Machine-learning estimates, not calculations

ML-estimated HSE06 gives a substitutional Zn impurity at the Ga site paired with a Fe interstitial in monoclinic gallium oxide (remark: shallow levels aren't counted) a transition level above valence band (+1/0) of 2.62 eV.

ML-HSE06 gives a substitutional Nb impurity at the Hf site paired with a native Hf interstitial in m-hafnium oxide (remark: shallow levels aren't counted) a transition level above valence band (-2/-3) of 5.67 eV.

estimated HSE06 gives a substitutional Re impurity at the Si site paired with a F interstitial in alpha-quartz silica (remark: shallow levels aren't counted) a transition level above valence band (-1/-2) of 7.28 eV.

surrogate HSE06 gives F on O's site next to interstitial Cu in bixbyite In2O3 (space group Ia-3) (remark: shallow levels aren't counted) a transition level above valence band (+3/+2) of 1.03 eV.

estimated HSE06 predicts that Al on Zr's site next to W on Zr's site in monoclinic ZrO2 (space group P21/c) (remark: shallow levels aren't counted) has a transition level above valence band (+2/+1) of 0.53 eV.

ML-predicted HSE06 gives Sn on Ga's site next to interstitial Mn in wurtzite GaN (space group P63mc) (remark: shallow levels aren't counted) a transition level above valence band (+1/0) of 3.1 eV.

estimated HSE06 gives a substitutional Zr impurity at the B site paired with a H interstitial in h-boron nitride (remark: shallow levels aren't counted) a transition level above valence band (0/-1) of 5.34 eV.

ML-predicted HSE06 gives a substitutional N impurity at the C site paired with a substitutional Re impurity at the C site in 4H-silicon carbide (remark: shallow levels aren't counted) a transition level above valence band (+4/+3) of 0.6 eV.

ML-estimated HSE06 predicts that Cd on In's site next to a vacancy of In in InGaZnO4 (space group P2/m) (an ordered alloy) (remark: shallow levels aren't counted) has a transition level above valence band (0/-1) of 1.18 eV.

surrogate HSE06 predicts that a substitutional Ti impurity at the Al site paired with a substitutional W impurity at the Al site in θ-alumina (space group No. 12) (remark: shallow levels aren't counted) has a transition level above valence band (+4/+3) of 1.22 eV.

ML-predicted HSE06 gives Te on Se's site next to interstitial Cr in zinc-blende ZnSe (space group F-43m) (remark: shallow levels aren't counted) a transition level above valence band (+1/0) of 1.66 eV.

ML-estimated HSE06 predicts that a substitutional As impurity at the O site paired with a substitutional Si impurity at the Ti site in tetragonal strontium titanate (remark: shallow levels aren't counted) has a transition level above valence band (+3/+1) of 1.8 eV.

ML-estimated HSE06 gives Si on C's site next to interstitial C in C (space group Fd-3m) (remark: shallow levels aren't counted) a transition level above valence band (+1/0) of 1.18 eV.

estimated HSE06 predicts that a substitutional Cd impurity at the Si site paired with an O interstitial in beta-silicon nitride (space group No. 176) (remark: shallow levels aren't counted) has a transition level above valence band (+1/0) of 0.14 eV.

surrogate HSE06 gives a substitutional Ge impurity at the Zr site paired with a substitutional Y impurity at the Zr site in ordered Hf0.5Zr0.5O2 (space group No. 7) (atomically ordered alloy) (remark: shallow levels aren't counted) a transition level above valence band (-1/-3) of 4.36 eV.

ML-estimated HSE06 predicts that a substitutional La impurity at the Ca site paired with a substitutional P impurity at the Ca site in fluorite calcium fluoride (remark: shallow levels aren't counted) has a transition level above valence band (-3/-4) of 9.13 eV.

surrogate HSE06 gives a substitutional Sc impurity at the Al site paired with a substitutional Zr impurity at the Al site in wurtzite aluminum nitride (space group No. 186) (remark: shallow levels aren't counted) a transition level above valence band (0/-1) of 5.01 eV.

estimated HSE06 predicts that Y on Ga's site next to interstitial H in zinc-blende GaAs (space group F-43m) (remark: shallow levels aren't counted) has a transition level above valence band (+1/-1) of 0.88 eV.